Estimates, from a fitted model

ML-estimated Debye θ [K]
LaS3 is 280
Sr2Cu2TiSe2O2 is 260
TaSn0.96Hf0.04S2 is 240
Ba0.92Ni4Sb3.2Sn8.8 (Im-3) is 260
PtSb1.36Sn0.64 is 250
Ti3Al0.53Ga0.47 is 460
CoAlGe is 450
Y2Tm2Si8Be3O25 is 610